Machine-learning estimates, not calculations

Compound  Method  Remark  Work of separation (WoS) [J/m²]
I-42d CdSiAs2(101) on Fd-3m Ge(110)  estimated r2SCAN+rVV10  -  1.31
Ta(111) [Im-3m] covered by TaIr3(111) [Pm-3m]  estimated r2SCAN+rVV10  -  4.88
LaAsTe(001) [Pnma] covered by MoP(0001) [P-6m2]  estimated r2SCAN+rVV10  this method failed a lab check: work of separation  2.45
OsAl2(110) [I4/mmm] covered by V(110) [Im-3m]  estimated r2SCAN+rVV10  this method failed a lab check: work of separation  4.67
P2/c YTaO4(010) on Cmc21 Cs2S3(110)  estimated r2SCAN+rVV10  -  0.45
RbO(011) [Immm] covered by CeO2(111) [Fm-3m]  estimated r2SCAN+rVV10  -  0.44